Estimates, from a fitted model

For each compound: ML-estimated conduction-band effective mass [m₀]; ML-estimated total thermal conductivity [W/(m K)]
Sc₀.₀₆Cd₁.₁₅In₁.₆₄Sn₀.₁₅O₄ 0.225 4.41
Co₀.₈Hg₀.₂Cr₂Se₄ (cobalt mercury chromium selenide) 2.37 2.00
KO₀.₂₂₆₈B₅.₄₄₃₂ 0.60 22.8
Si15H18Se2 0.68 4.28
Pb₀.₄₈Cd₀.₅₂Se (lead cadmium selenide) 0.296 0.69
Rb2Ni3Se4 1.01 1.55
Sc₂HgSe₄ (scandium mercury selenide) (#227) 0.153 1.36
Ba3NiIrO6 11.6 1.83
Dy₂EuS₄ (dysprosium europium sulfide) 0.50 1.51
Ba₂FeInO₅ (barium iron indium oxide) 3.46 3.18
InSeBr 0.309 1.58
K₂Se₀.₉₂O₀.₀₈ 0.338 2.11
AlInAs2 (F-43m) 0.084 8.6
AgRbP₂O₆ 0.66 1.07
Cd₁.₄₅In₁.₁Sn₀.₄₅O₃.₂₅Te₀.₇₅ (#227) 0.173 2.08
WAlCl₃O₂ 2.47 3.88
Ag₀.₉K₀.₁Br (silver potassium bromide) (#225) 0.292 0.335
KHoO₂ (potassium holmium oxide) 0.67 5.3
AgBi3Cl10 1.38 0.373
In0.15Ga0.85N 0.186 27.6
SiN0.9016S0.0784 (Fm-3m) 0.77 26.0
BiSeS (#156) 0.257 1.05
MgSnAs₂ (magnesium tin arsenide) 0.081 5.6
AgBi₅S₈ (silver bismuth sulfide) 0.260 0.96